Estimates for ideal, clean interfaces

Q: What does ML-predicted r2SCAN+rVV10 give for cubic ThRh3 (111)/orthorhombic Si2N2O (010) (remark: this method failed a lab check: work of separation)?
A: The work of separation is 2.76 J/m².